These calculated values have been blurred a little, so none is exact

approximate HSE06 predicts that the Si_Hf-V_Hf complex in ferroelectric orthorhombic HfO2 (remark: Si_Hf–v_Hf(-4) may not be converged; v_Hf(-4) may not be converged; v_Hf can rearrange into a lower defect) has a binding energy (positive if they attract) (Si_Hf(0) + v_Hf(-4) → Si_Hf–v_Hf(-4)) of 0.99 eV.